Surrogate-model predictions for real and hypothetical materials (not simulated directly).

## a-Nd0.8Ti0.2S1.6/InP heterojunction
ML-r²SCAN with hybrid band edges, after melting in r²SCAN results
remark: this method failed a lab check; 4f levels left out
conduction band offset (Nd0.8Ti0.2S1.6 relative to InP): 1.48 eV

## N2 Sr2 Zn1 [I4/mmm], Li substitutional on Zn
ML-r²SCAN with HSE06 band edges results
remark: further charges may be stable
acceptor ionization energy (0/-): 0.26 eV

## Fm-3m Rb2Se(111) on P42/mnm MgF2(101)
ML-r²SCAN+rVV10 with HSE06 band edges results
ΔEv (Rb2Se relative to MgF2): 6.32 eV

## (210) alpha-Pt12Si5 surface
ML-DFT-r2SCAN results
r²SCAN adsorption energy of O: 0.12 eV